Estimated by a model fitted to DFT

[estimated HSE06] 4H-SiC, magnesium replacing a silicon atom next to an extra, interstitial chlorine atom (remark: shallow levels aren't counted): location of ε(+1/0) above the valence band edge = 0.48 eV
[surrogate HSE06] orthorhombic Si2N2O, tellurium at a nitrogen site paired with a silicon vacancy (remark: shallow levels aren't counted): transition level above valence band (0/-1) = 3.02 eV
[ML-predicted HSE06] rhombohedral LaAlO3, Ga_La substitution paired with a K atom occupying a La site (remark: shallow levels aren't counted): transition level above valence band (+1/0) = 0.23 eV
[ML-HSE06] wurtzite GaN [P63mc], nearest-neighbour configuration of substitutional F on the N site and one Li atom in an interstitial position (remark: shallow levels aren't counted): ε(+3/+1) above the valence band maximum = 1.96 eV
[ML-HSE06] HfO2 [Pca21], Nb on the Hf sublattice and one F atom in place of a host O atom side by side (remark: shallow levels aren't counted): energy of the 0/-2 transition above the valence band top = 5.39 eV
[estimated HSE06] cubic In2O3, Si occupying one In site immediately neighbouring one Mo atom in place of a host In atom (remark: shallow levels aren't counted): E(+3/+2) − E_VBM = 2.28 eV
[ML-HSE06] β-Ga2O3, substitutional Fe on the Ga site and Mo on the Ga sublattice on neighbouring sites (remark: shallow levels aren't counted): transition level for +1/0 relative to the VBM = 3.05 eV
[surrogate HSE06] zinc-blende CdTe, Sr in place of one Cd atom beside C on the Te site (remark: shallow levels aren't counted): location of ε(0/-2) above the valence band edge = 0.56 eV
[ML-predicted HSE06] hexagonal La2O3 [P-3m1], nearest-neighbour pair of Si occupying one La site and interstitial Cl (remark: shallow levels aren't counted): +1/0 charge-state transition energy above the VBM = 2.4 eV
[ML-estimated HSE06] SiGe, ordered as zinc blende (the real alloy is random), Mg_Si substitution next to phosphorus in place of one silicon atom (remark: shallow levels aren't counted): 0/-1 charge-state transition energy above the VBM = 0.1 eV
[ML-predicted HSE06] In0.5Ga0.5As, with In and Ga in alternate (001) planes (the real alloy is mostly random), Nb_In-Nb_In complex (remark: shallow levels aren't counted): energy of the +2/0 transition above the valence band top = 0.3 eV
[ML-estimated HSE06] rutile SnO2 [P42/mnm], nearest-neighbor pair of Zn replacing a Sn atom and Ca on the Sn site (remark: shallow levels aren't counted): ε(-3/-4) above the valence band maximum = 2.61 eV
[estimated HSE06] diamond (C), nearest-neighbor pair of I on the C site and B substituting for C (remark: shallow levels aren't counted): position of the 0/-1 level above the VBM = 4.87 eV
[estimated HSE06] ZrSiO4 [I41/amd], In in place of one Zr atom next to a vacant Zr site (remark: shallow levels aren't counted): ε(-3/-5) above the valence band maximum = 2.42 eV
[ML-predicted HSE06] zinc-blende GaAs, Fe interstitial directly beside N on the As sublattice (remark: shallow levels aren't counted): energy of the +1/0 transition above the valence band top = 0.72 eV
[ML-estimated HSE06] α-Al2O3, Sc on Al's site next to interstitial O (remark: shallow levels aren't counted): transition level for +1/0 relative to the VBM = 1.2 eV
[estimated HSE06] wurtzite AlN, Zr on Al's site next to interstitial K (remark: shallow levels aren't counted): transition level above valence band (+2/+1) = 3.84 eV
[ML-predicted HSE06] zincite (ZnO), La_Zn substitutional defect in the first coordination shell of one Mn atom in place of a host Zn atom (remark: shallow levels aren't counted): position of the +2/+1 level above the VBM = 0.54 eV
[estimated HSE06] quartz-type GeO2, nearest-neighbour configuration of a vacancy on the O sublattice and K substituting for Ge (remark: shallow levels aren't counted): ε(-1/-2) above the valence band maximum = 3.83 eV
[ML-HSE06] HfZrO4 [Pc], vacancy left by a missing Zr atom next to the Cr_i defect, an ordered alloy (remark: shallow levels aren't counted): ε(-3/-4) above the valence band maximum = 5.01 eV
[ML-predicted HSE06] 2H-WSe2 [P63/mmc], interstitial Be next to interstitial H (remark: shallow levels aren't counted): +1/0 level relative to the VBM = 1.23 eV
[ML-estimated HSE06] α-quartz SiO2, vacant Si site with a single F interstitial as its nearest neighbour (remark: shallow levels aren't counted): ε(-3/-5) above the valence band maximum = 6.27 eV
[ML-HSE06] cubic BN, Si substituting for B in the first coordination shell of the Fe_i defect (remark: shallow levels aren't counted): transition level above valence band (0/-1) = 5.42 eV
[ML-estimated HSE06] diamond cubic Si [Fd-3m], vacancy on the Si site paired with a Mn_i interstitial (remark: shallow levels aren't counted): 0/-1 ionization level above the VBM = 0.89 eV
[ML-predicted HSE06] monoclinic ZrO2, vacant O site in the first coordination shell of a vacant Zr site (remark: shallow levels aren't counted): +1/0 level, VBM-referenced = 1.59 eV
[ML-estimated HSE06] zinc-blende ZnTe, Si_Te substitution beside As in place of one Te atom (remark: shallow levels aren't counted): ε(+1/-1) referenced to the valence band edge = 0.22 eV
[surrogate HSE06] rock-salt MgO, Sr on the Mg site beside a Li_Mg substitution (remark: shallow levels aren't counted): 0/-1 level, VBM-referenced = 0.8 eV
[ML-predicted HSE06] hafnon, HfSiO4, V_Hf-Mn_i complex (remark: shallow levels aren't counted): (+1/0) level measured from the valence band maximum = 1.99 eV
[ML-HSE06] bixbyite Sc2O3, nearest-neighbour pair of one Mn atom in an interstitial position and Sc substituting for O (remark: shallow levels aren't counted): thermodynamic +2/+1 level above the valence band = 3.76 eV
[surrogate HSE06] zinc-blende ZnSe, vacancy on the Zn site beside Si replacing a Se atom (remark: shallow levels aren't counted): ε(+3/+2) referenced to the valence band edge = 0.18 eV
[ML-predicted HSE06] beta-Si3N4, complex of a chromium interstitial and a lithium interstitial (remark: shallow levels aren't counted): transition level above valence band (+2/+1) = 2.58 eV
[estimated HSE06] zinc-blende BAs, P_As-S_As pair (remark: shallow levels aren't counted): (+1/-1) level measured from the valence band maximum = 1.68 eV